Approximate values from a learned model for real and hypothetical materials (not first-principles results).

Compound & Space group & Functional & Plasma frequency [eV] \\
\hline
trigonal Sc$_6$RhGa$_5$ & P3m1 & ML-DFT-r2SCAN & 2.45 \\